Approximate values: calculated results with some random noise added.

Modelling the Ge/Si0.25Ge0.75(001) heterojunction with Cu incorporated interstitially at the interface (1.59×10¹⁴ cm⁻²) (remark: another sort of site lies lower; the alloy is an ordered stand-in) with approximate HSE06, one finds that the segregation energy (from the interior of Ge) is about -0.07 eV.
Within the approximate HSE06 approximation, the segregation energy (from the interior of Ge) for Zn in place of Ge or Si at the interface of Ge on Si(001) (1.69×10¹⁴ per cm²) takes the value 0.1 eV.
Estimated segregation energy (from the interior of Si0.75Ge0.25) for substitutional Pb on Ge or Si sites at the Si/Si0.75Ge0.25(001) heterointerface (0.83×10¹⁴ cm⁻²) (remark: the alloy is an ordered stand-in) (approximate r²SCAN): 0.0 eV.
Next is the Si0.5Ge0.5/Si(001) heterojunction with H incorporated interstitially at the interface (1.69×10¹⁴ cm⁻²) (remark: the alloy is an ordered stand-in), where approximate HSE06 puts the segregation energy (from the interior of Si0.5Ge0.5) at about -0.1 eV.
Approximate r²SCAN | S in place of As at the interface of Al0.5Ga0.5As on GaAs(001) (1.56×10¹⁴ per cm²) | segregation energy (from the interior of Al0.5Ga0.5As) | 0.0 eV
The predicted segregation energy (from the interior of GaN) for the S-on-N substitutional defect at the interface of AlN on (0001)-oriented GaN (2.85×10¹⁴ cm⁻²), using approximate r²SCAN, is about 0.1 eV.
We consider the Te-on-As substitutional defect at the interface of Al0.5Ga0.5As on (001)-oriented GaAs (1.56×10¹⁴ cm⁻²), for which the approximate r²SCAN segregation energy (from the interior of Al0.5Ga0.5As) is -0.03 eV.
The short answer is that the approximate r²SCAN segregation energy (from the interior of Si) for O as an interstitial at the interface of Ge on Si(001) (0.84×10¹⁴ per cm²) (remark: a nearly equal site gives another shift) is about -0.15 eV.
For Al in place of Ge or Si at the interface of Si0.5Ge0.5 on Si(001) (1.69×10¹⁴ per cm²) (remark: the alloy is an ordered stand-in), approximate HSE06 gives the segregation energy (from the interior of Si) as about -0.3 eV.
The entry for C_Ge or C_Si at the Ge/Si0.25Ge0.75(001) heterointerface (1.59×10¹⁴ cm⁻²) (remark: the alloy is an ordered stand-in) records the approximate HSE06 segregation energy (from the interior of Ge) as -0.14 eV.
For the segregation energy (from the interior of In0.5Ga0.5P) for Ga- or In-site Si at the In0.5Ga0.5P-on-GaAs(001) interface (1.56×10¹⁴ cm⁻²), the approximate r²SCAN value is about 0.2 eV.
Q: What is the approximate r²SCAN segregation energy (from the interior of Si) for the GaP/Si(001) heterojunction with Li incorporated interstitially at the interface (0.84×10¹⁴ cm⁻²)? A: -0.05 eV.
Based on approximate r²SCAN, the segregation energy (from the interior of In0.25Ga0.75As) for interstitial H at the In0.25Ga0.75As/GaAs(001) interface (1.56×10¹⁴ cm⁻²) is estimated at about 0.02 eV.
For substitutional Pb on Ge or Si sites at the Si/Si0.75Ge0.25(001) heterointerface (1.66×10¹⁴ cm⁻²) (remark: the alloy is an ordered stand-in), approximate HSE06 gives the segregation energy (from the interior of Si0.75Ge0.25) as -0.04 eV.
